Rough figures, taken from calculations and perturbed at random

{"formula": "Al2O3", "sg": "C2/m", "case": "vacancy-assisted diffusion of substitutional Y on Al sites, θ-phase, q=-3", "xc": "approximate HSE06", "migration energy along [0 1 0] [eV]": 2.83}